ML-r2SCAN+rVV10 with HSE06 band edges predicts that TiAl (101) (P4/mmm) on top of GdNbO4 (010) (C2/c) (remark: this method failed a lab check; 4f levels left out) has a hole Schottky barrier of 4.5 eV.